Wherever a method is named below, the value is a machine-learned estimate of what it would give, not a calculation or measurement. Some random noise has been added.

When FeB-type HfSi(210) covered first with 10.4 O atoms per square nanometre and then with Nb(110) (remark: not checked against measurements) is treated with ML-estimated r2SCAN, the work of separation after relaxation is 1.66 J/m2.
When Cr(110) bonded to rock salt-type NbN(001) with S at a coverage of 1/3 ML in between (remark: not checked against measurements) is treated with ML-estimated r2SCAN, the relaxed work of separation (impurity left on the energetically preferred surface) is 0.65 J/m².
The value we adopt for the ML-estimated r2SCAN relaxed interfacial work of separation of the Cd(0001)/Al2O3(100) (β-gallia structure) interface with 10.2 atoms of B per square nanometre (remark: not checked against measurements) is 0.27 J/m2.
Property: relaxed separation energy per unit area; system: the Ir(001)/TiO2-ended cubic perovskite-type BaTiO3(001) stack with a sheet density of 1.4e15 H atoms per cm² between the layers (remark: not checked against measurements); ML-estimated r2SCAN value: about 0.2 J/m².
ML-estimated r2SCAN+rVV10 | Ru(0001) on Nb2O5(111) (B-type pentoxide structure) with B at a coverage of 3/4 ML where the two meet (remark: this method failed a lab check: a work of adhesion's change between two substrates) | relaxed separation energy per unit area | 1.2 J/m2
The film-substrate work of separation (including relaxation, with the impurity remaining on the surface where it is more stable) for Ni(111) in contact with Ta-ended TaN(0001) (ε-TaN structure) across an interface containing 4.3 atoms of H per square nanometre (remark: this method has passed no lab check, and failed one on pairs that react), according to ML-estimated r2SCAN+rVV10, is 4.5 J/m².
The ML-estimated r2SCAN prediction for the relaxed separation energy per unit area of the Cu(111)/shcherbinaite-type V2O5(001) junction incorporating 2.4 atoms of P per square nanometre (remark: not checked against measurements) is 0.5 J/m2.
For an interface holding an amount of B equivalent to 0.45 ML between RuAl(110) and Hf-ended orthorhombic perovskite-type SrHfO3(101) (remark: not checked against measurements), the work of separation (relaxed, with the impurity staying on whichever surface gives the lower energy) expected from ML-estimated r2SCAN is 1.7 J/m².
Evaluating the work of separation (relaxed, with the impurity staying on whichever surface gives the lower energy) for a layer of Cu(001) on a substrate of MoB(112) (α-MoB structure) with S at a coverage of 0.62 ML sandwiched between them (remark: not checked against measurements) with ML-estimated r2SCAN gives 1.0 J/m2.
Within ML-estimated r2SCAN+rVV10, the relaxed work of separation (impurity left on the energetically preferred surface) for the Ga(010)-on-BeO(11-20) (wurtzite structure) interface carrying 1.4e15 N atoms per square centimetre (remark: this method failed a lab check: a work of adhesion's change between two substrates) comes to 0.4 J/m2.
